Machine-learning estimates for possibly hypothetical materials

ML-DFT-r2SCAN predicts that KMg4In8 [I4/mmm, #139] has an imaginary part of the interband dielectric function at 1 eV of 61. ML-DFT-r2SCAN gives CaCo3P [P4mm, #99] an imaginary part of the interband dielectric function at 1 eV of 35.5. ML-DFT-r2SCAN gives Zn3In2Pd15Rh3Au13 [Pmm2, #25] an imaginary part of the interband dielectric function at 1 eV of 41.2. ML-DFT-r2SCAN gives Ba2LaNi4Sn3 [P-4m2] an imaginary part of the interband dielectric function at 1 eV of 25.8. ML-DFT-r2SCAN predicts that O3Mg2In7 [R-3m] has an imaginary part of the interband dielectric function at 1 eV of 44.1. ML-r2SCAN+rVV10 predicts that Ba2Pd4PBi3 [P-4m2, #115] has an imaginary part of the interband dielectric function at 1 eV of 28.2. ML-DFT-r2SCAN predicts that Cu2CaPt4Ga3 [P-4m2, #115] has an imaginary part of the interband dielectric function at 1 eV of 35.1. ML-DFT-r2SCAN gives MgPdPt4As [P4/mmm] an imaginary part of the interband dielectric function at 1 eV of 36.2.